# Learned estimates of DFT results (not simulated directly)

[ML-DFT-r2SCAN] Pb4ZrSb3O13 (R3m): fraction of incident sunlight absorbed by an opaque specimen = 80.5 %